Machine-learning estimates, not calculations

## cubic magnesium oxide (Fm-3m), iron–selenium defect pair (Fe_Mg–Se_O)
surrogate HSE06 results
binding energy (positive if they attract) (between neutral defects): 0.57 eV